These calculated values have been blurred a little, so none is exact.

We consider Mo Σ7(123) GB + S_i (site 2), for which the approximate r2SCAN segregation energy normalised per defect is -2.60 eV.
Using approximate r2SCAN, we find that the E_seg (relative to bulk Si0.75Ge0.25) for an interfacial S_Ge or S_Si defect in the Si0.75Ge0.25/Si(001) heterostructure (0.84×10¹⁴/cm²) (remark: the alloy is an ordered stand-in) is about -0.06 eV.
For the fluorine-vacancy pair (F_O–V_Zr) in ZrSiO4 (I41/amd), the metastable (0/1-) defect level below the bottom of the conduction band at the approximate HSE06 level of theory is about 4.68 eV.
With the approximate r2SCAN functional, the work of adhesion W_ad for rigid separation for Sn3Rh/amorphous ZrO2 (remark: a learned potential made the glass) works out to about 0.12 J/m2.
Turning to the vacancy-lithium pair (V_Si–Li_i) in diamond cubic Si (Fd-3m) (remark: the atom fills the vacancy), the approximate HSE06 (1-/2-) defect level above the top of the valence band amounts to about 0.65 eV.
The value we adopt for the approximate HSE06 E_bind (neutral pair from neutral constituents, positive if bound) of Al on Zr's site next to Si on Zr's site in monoclinic ZrO2 (P21/c) is about 0.8 eV.
Approximate r2SCAN | selenium substituted for nitrogen at the interface of In0.25Ga0.75N grown on GaN(0001) (2.85×10¹⁴/cm²) | E_seg (relative to bulk In0.25Ga0.75N) | -0.07 eV
Our approximate HSE06 estimate of the segregation energy from bulk Si for substitutional B on Ge or Si sites at the Ge/Si(110) interface (1.59×10¹⁴/cm²) is -0.43 eV.
In the approximate r2SCAN description of the silver–vacancy pair moving on the tantalum sublattice in bcc Ta (Im-3m), the E_m (3D) is 1.21 eV.
The barrier height for holes going from In0.5Ga0.5P to AlAs for the InxGa1−xP (x = 0.5)/AlAs heterojunction (substrate: GaAs(110)), according to approximate HSE06+SOC, is -0.04 eV.
The approximate r2SCAN prediction for the peak energy of the highest guest-atom jump of the nitrogen–vacancy pair moving on the phosphorus sublattice in zincblende InP (F-43m, q = +1) is 1.84 eV.
[approximate HSE06] The metastable (0/1-) defect level below the bottom of the conduction band for the vacancy-hydrogen pair (V_O–H_i) in monoclinic HfO2 (P21/c) (remark: the atom fills the vacancy) is 1.4 eV.
This section concerns the chlorine-vacancy pair (Cl_S–V_S) in molybdenite (MoS2) (P63/mmc) (remark: Cl_S–v_S(+1) has its parts in two layers), whose (1+/0) defect level above the top of the valence band in approximate HSE06 is about 0.0 eV.
Checked the approximate r2SCAN segregation energy at the most favourable site for copper containing dissolved iron at 450 kelvin and got -0.05 eV.
